Estimates from a network trained on simulations for materials that may not exist (not simulated directly):

tetragonal AlMg₂AgS₄ (1 0 1) surface in #121 | ML-DFT (r2SCAN) | occupied surface-state energy relative to the VBM: 0.382 eV
Co2SiO5 in Pnma, (100) surface | ML-DFT (r2SCAN) | occupied surface-state energy relative to the VBM: 0.367 eV
TlVF3 in P63/mmc, (10-10) surface | ML-r2SCAN+U | occupied surface-state energy relative to the VBM: 0.189 eV
MnAl2Te4 in I-42m, (001) surface | ML-r2SCAN+rVV10 | occupied surface-state energy relative to the VBM: 0.59 eV
orthorhombic Tb₂Se₃ (0 1 0) surface in #70 | ML-r2SCAN+rVV10 | occupied surface-state energy relative to the VBM: 0.157 eV
cubic Ni₄B₆O₁₃ (1 1 0) surface in #217 | ML-r2SCAN+U | occupied surface-state energy relative to the VBM: 0.338 eV
SbCO3 in R-3c, (0001) surface | ML-r2SCAN+U | occupied surface-state energy relative to the VBM: 0.223 eV
hexagonal CuScO₂ (0001) surface in #194 | ML-DFT (r2SCAN) | occupied surface-state energy relative to the VBM: 0.353 eV